Estimates, from a fitted model

compound | ML-estimated formation enthalpy [eV atom⁻¹]
lanthanum digermanide: -0.71
BN0.99S0.01: -1.34
Y3Ag2Sn9 intermetallic: -0.46
Sc2PdO4: -2.95
silver titanium oxide (Ag4TiO4): -1.18
PO2: -2.17
H6Au: 0.30
cadmium silicide (Cd5Si3): 0.06